Crystal & Symmetry & System & Method & Remark & Result \\
\hline
AlCd$_2$Ni$_3$Ge (aluminum cadmium nickel germanide) & I$\bar{4}$m2 & - & ML-r2SCAN meta-GGA & - & bulk modulus 123 GPa \\
sodium hexafluoroplatinate (Na$_2$PtF$_6$) & R$\bar{3}$ & (01$\bar{1}$2) surface plane, from the bulk band edges & ML-HSE06 hybrid DFT & - & ionization potential 8.84 eV \\
1L-MoSSe (Se side down) in contact with TaN(100) & - & - & ML-r²SCAN+rVV10 & - & unrelaxed work of separation 1.24 J/m² \\
BiGa$_3$Te$_4$ (bismuth gallium telluride) & C2/m & - & ML-r²SCAN+rVV10 & - & shear modulus 12.9 GPa \\
non-crystalline Bi-Ta-Ti-La-O (cation ratio Bi:Ta:Ti:La = 36:36:19:9) & - & - & ML-r²SCAN with HSE06's shift & a learned potential made the glass; this method failed a lab check & predicted Tauc gap 3.96 eV \\
MgS & Fm-3m & (210) surface, from the bulk band edges & ML-HSE06 hybrid DFT & - & ionization potential 6.07 eV \\
RbAlSe$_3$ (rubidium aluminum selenide) & P2$_1$/c & F$_{Se}$ defect & ML-r²SCAN+rVV10 with HSE06 band edges & further charges may be stable & transition level above valence band (0/-1) 1.11 eV \\
BaZrO3/Sr0.5Pb0.5Sn0.5Ti0.5O3 on LaScO3(001) & - & - & an ML model of a dielectric-dependent hybrid with spin–orbit coupling & this method failed a lab check & hole barrier from the first layer into the second -1.08 eV \\
yttrium pyrogermanate (Y$_2$Ge$_2$O$_7$) & Fd$\bar{3}$m & Cl$_{O}$ defect, growth conditions most conducive to defect formation & ML-r²SCAN with HSE06 band edges & further charges may be stable & formation energy with Fermi level in mid gap 2.53 eV \\
Fe$_2$PoBr$_8$ & C2/m & - & ML-r²SCAN+U+rVV10 and HSE06 & - & static dielectric constant 8.3 \\
amorphous Ag49In43Zr8 oxide & - & - & ML-r²SCAN+rVV10 & a learned potential made the glass & formation energy -1.50 eV/atom \\
ZrCo$_2$ contact to Si(111), with segregated Ge & - & - & ML-r2SCAN meta-GGA & - & interface energy -0.08 J/m² \\